Within ML-HSE06, a V_Si center in LiSi8As3 (P2_1/m) (remark: further charges may be stable) is found to have a (-/0) thermodynamic transition level above the valence band edge of 0.53 eV.
Within ML-DD-RSH-CAM, a Sb_In center in ordered In0.5Al0.5Sb (P-4m2) (remark: further charges may be stable) is found to have a (-/0) thermodynamic transition level above the valence band edge of 1.38 eV.
Within ML-HSE06, Mg on Te's site in Ca2MgTeO6 (C2/m) (remark: further charges may be stable) is found to have a (-/0) thermodynamic transition level above the valence band edge of 1.29 eV.
A P_Se center in ordered BaTe0.75Se0.25 (Cmmm) was studied in ML-r2SCAN+rVV10 with HSE06 band edges (remark: further charges may be stable), where its (-/0) thermodynamic transition level above the valence band edge equals 0.99 eV.
Within ML-DD-RSH-CAM, a V_N center in GeN (C2/m) (remark: further charges may be stable) is found to have a (-/0) thermodynamic transition level above the valence band edge of 1.20 eV.
An Al_Rb center in Au12Na2RbCs9 (P6/mmm) was studied in ML-r2SCAN with HSE06 band edges (remark: further charges may be stable), where its (-/0) thermodynamic transition level above the valence band edge equals 1.24 eV.
A N_S center in SnPtS (Pca2_1) was studied in ML-HSE06 (remark: further charges may be stable), where its (-/0) thermodynamic transition level above the valence band edge equals 0.53 eV.
Within ML-DD-RSH-CAM, a V_S center in Fe2CaS4 (Fddd) (remark: further charges may be stable) is found to have a (-/0) thermodynamic transition level above the valence band edge of 2.53 eV.
A F_S center in lithium hexathiohypodiphosphate (P-3m1) was studied in ML-HSE06 (remark: further charges may be stable), where its (-/0) thermodynamic transition level above the valence band edge equals 1.66 eV.
A C_Te center in Bi2Te3O12 (C2/c) was studied in ML-r2SCAN with HSE06 band edges (remark: further charges may be stable), where its (-/0) thermodynamic transition level above the valence band edge equals 1.39 eV.
A Cu_N center in WSrON2 (P1) was studied in ML-HSE06 (remark: further charges may be stable), where its (-/0) thermodynamic transition level above the valence band edge equals 1.26 eV.